Predictions of a model fitted to DFT for known or invented materials (not calculations).

amorphous Ge47Te33S20 | ML-r2SCAN (remark: a learned potential made the glass) | low-frequency dielectric constant: 26
amorphous Ta2O5-SiO2-HfO2 (molar ratio 25.8:49.1:25.2) | ML-r2SCAN (remark: a learned potential made the glass) | low-frequency dielectric constant: 10
amorphous La2O3-HfO2-Al2O3 (molar ratio 31.9:61.1:6.9) | ML-r2SCAN (remark: a learned potential made the glass) | low-frequency dielectric constant: 21
melt-quenched amorphous Si-Mg-B-O-N (cation ratio Si:Mg:B = 64:25:11, N/(N+O) = 0.06) | ML-r2SCAN (remark: a learned potential made the glass) | low-frequency dielectric constant: 5.5
amorphous TiO2-ZrO2 (molar ratio 63:37) | ML-r2SCAN (remark: a learned potential made the glass) | low-frequency dielectric constant: 28
amorphous SiO2-P2O5-ZnO-La2O3 (molar ratio 48.8:23.1:26.2:1.9) | ML-r2SCAN (remark: a learned potential made the glass) | low-frequency dielectric constant: 5.5
amorphous La2O3-B2O3-ZrO2 (molar ratio 55.3:38.8:5.8) | ML-r2SCAN (remark: a learned potential made the glass) | low-frequency dielectric constant: 18
amorphous Hf57Ga43 oxide | ML-r2SCAN (remark: a learned potential made the glass) | low-frequency dielectric constant: 16